According to ML-r2SCAN+rVV10, Sr3P2O2S6 in P-3m1 has a predicted band gap of 2.20 eV.

According to ML-r2SCAN meta-GGA, CsRbBeF₄ in P2₁/m, monoclinic has an energy of formation of -3.31 eV/atom.

According to ML-r2SCAN+rVV10, a-Si₀.₅₁H₀.₄₉ (2.167 g/cm3) (remark: a learned potential made the glass) has a Young's modulus of 84 GPa.

According to ML-r2SCAN meta-GGA, the Mn–Si exchange defect in ZrMnSi₂ in Pbam, orthorhombic (charge: 0) has an energy to exchange two nearby atoms of 2.08 eV.

At the ML model of a learned potential level, a-Mg₀.₄₉Si₀.₃₉Ta₀.₁₂O₁.₅₇ shows a density of 3.55 g/cm³.

At the ML-r2SCAN+rVV10 with HSE06 band edges level, antifluorite Na₂Te (111) covered by cubic LiBr (100) shows a valence offset (film less substrate) of -2.25 eV.

According to ML-r2SCAN meta-GGA, La4Rh7Bi6 in Im-3m has a predicted band gap of 0.00 eV.

At the ML-r2SCAN meta-GGA level, the (110) surface plane of Ra₄SnTe₃ in Cmmm, orthorhombic shows a surface energy of 0.41 J/m2.

At the ML-r2SCAN meta-GGA level, Ba₇Zn₉In₂Pd₅ in P1, triclinic shows a plasma frequency of 2.42 eV.

At the ML-DFT (PBEsol) level, Y2CoB10 in Cmme shows a shear modulus of 136 GPa.

At the ML-r2SCAN with HSE06 band edges level, the interface between Mg and 6H-SiC (0001̄) (remark: this method failed a lab check) shows an electron barrier of 1.07 eV.

At the ML-r2SCAN with HSE06 band edges level, interstitial P in Ga3AlP4 in P-43m (remark: further charges may be stable) shows a transition level above valence band (0/-1) of 1.35 eV.